Throughout this document, values are a machine-learned model's estimates of what the named functional would produce, not calculations or measurements. Some random noise has been added.

In estimated HSE06, the pair dissociation energy (energy needed to split the neutral pair into isolated neutral defects) associated with the first-neighbour pair formed by a vacancy left by a missing Be atom and a single S atom replacing O in BeO is 3.5 eV.
For one Bi atom in place of a host N atom and Br at a site normally held by N side by side in β-Si3N4, the pair binding strength (energy by which the neutral pair lies below its separate neutral constituents) expected from estimated HSE06 is about 0.0 eV.
In the case of the Br_O substitutional defect in the first coordination shell of P at a site normally held by Sn in rutile SnO2, the neutral binding energy (referenced to the two isolated neutral defects, positive if pairing is favoured) from estimated HSE06 is about 1.47 eV.
The complex binding energy (sum of the two neutral formation energies minus that of the neutral pair) that estimated HSE06 assigns to the Au-on-B substitution and one H atom in an interstitial position side by side in cubic BN is 3.7 eV.
Within estimated HSE06, the binding energy (energy released when two neutral defects form a neutral pair) for a single Te atom replacing O adjacent to the C interstitial in β-Ga2O3 comes to about -0.6 eV.
Note on interstitial O adjacent to Zn occupying one Si site in Si2N2O (Cmc21): pair binding energy (energy of the isolated neutral defects minus that of the neutral pair) with estimated HSE06 is 1.8 eV.
We consider a complex of Ca on the Hf sublattice and an extra Pd atom between lattice sites at nearest-neighbour separation in monoclinic HfO2, for which the estimated HSE06 defect binding energy (pair and separate parts all uncharged, positive means bound) is 5.57 eV.
The estimated HSE06 value of the complex binding energy (sum of the two neutral formation energies minus that of the neutral pair) for the 1NN complex of the La monovacancy with substitutional In on the La site in LaAlO3 is 0.02 eV.
Property: pair binding energy (energy of the isolated neutral defects minus that of the neutral pair); system: one P atom in place of a host O atom immediately neighbouring the Fe_i defect in orthorhombic Si2N2O; estimated HSE06 value: 4.7 eV.
With exchange and correlation described by estimated HSE06, the pair binding energy (neutral charge states, negative if unbound) for substitutional Co on the Y site directly beside interstitial S in Y2O3 is 2.3 eV.
[estimated HSE06] The neutral complex binding energy for C on the N sublattice and the Fe interstitial on neighbouring sites in wurtzite GaN is about 3.17 eV.
